Rough figures, taken from calculations and perturbed at random

Q: What does approximate HSE06 give for the He interstitial [0] in bixbyite Sc2O3?
A: The hopping barrier for long-range diffusion (in all three dimensions) is 0.88 eV.

Task: estimate the approximate r2SCAN result for the Ag interstitial in charge state +2 in LaAlO3 (rhombohedral, unpaired electrons: 1).
Answer: activation energy for migration (in all three dimensions) 1.88 eV

Q: What does approximate r2SCAN give for As interstitial in charge state +1 in BN (space group P63/mmc) (hexagonal, unpaired electrons: 2)?
A: The diffusion barrier (within the (0 0 1) plane) is 0.08 eV.

Task: estimate the approximate HSE06 result for Sn_C + V_C complex, q = -2 in diamond (remark: r2SCAN's barrier changed by -0.90 eV from the smaller supercell to the larger, so it may not be converged in the cell's size).
Answer: activation energy for migration (in all three dimensions) 10.14 eV

Q: What does approximate HSE06 give for Zn interstitial carrying total charge +2 in Ge (diamond-cubic)?
A: The diffusion barrier (in all three dimensions) is 0.22 eV.

Task: estimate the approximate r2SCAN result for Sn(i) in the 0 charge state in zinc-blende GaP.
Answer: rate-limiting migration barrier (in all three dimensions) 0.73 eV

Task: estimate the approximate r2SCAN result for the Sb_As-V_As pair in the +1 charge state in In0.5Ga0.5As, with In and Ga in alternate (001) planes (the real alloy is mostly random).
Answer: migration energy (in all three dimensions) 2.98 eV

Task: estimate the approximate r2SCAN result for the -2 state of O_i in ZnS (space group F-43m) (zinc-blende).
Answer: migration barrier (in all three dimensions) 1.58 eV

Task: estimate the approximate HSE06 result for the -3 state of Nb_Hf bound to a nearest-neighbour Hf vacancy in HfO2 (polar orthorhombic) (remark: The r2SCAN search in the smaller supercell gave a path whose top lies 0.3 eV above this path's highest saddle in that same cell).
Answer: migration enthalpy (along [0 0 1]) 2.81 eV

Q: What does approximate r2SCAN give for Mo(i) carrying total charge +6 in TiO2 (space group I41/amd) (anatase)?
A: The migration barrier (in all three dimensions) is 2.59 eV.

Task: estimate the approximate r2SCAN result for mobile interstitial Ti with charge +1 in ZnSe (space group F-43m) (zinc-blende, unpaired electrons: 3) (remark: The search reached its limit of time before it had tried every likely hop, so a lower path is likelier than usual; If the spin changes on the way, to 1 unpaired electrons, the barrier in r2SCAN could be as low as 1.28 eV).
Answer: migration barrier (in all three dimensions) 2 eV

Task: estimate the approximate HSE06 result for the interstitial K atom in charge state +1 in YOF (rhombohedral).
Answer: diffusion barrier (within the (0 0 1) plane) 2.04 eV